- interface between Ni(111) and corundum-structured Ga2O3(11−20): ML-r²SCAN+rVV10 with HSE06 band edges Schottky barrier height for electrons 0.95 eV